Machine-learning estimates for real and hypothetical materials (not calculations):

According to ML-r²SCAN with HSE06's shift, non-crystalline aluminum yttrium calcium oxynitride (Y/(Al+Y+Ca) = 0.43, Ca/(Al+Y+Ca) = 0.08, N/(N+O) = 0.17) (remark: a learned potential made the glass; this method failed a lab check) has a predicted Tauc band gap of 4.3 eV. According to ML-r²SCAN+rVV10, the (110) surface of Ta3Al (space group P42/n) has a γ$_{surf}$ of 2.5 J/m2.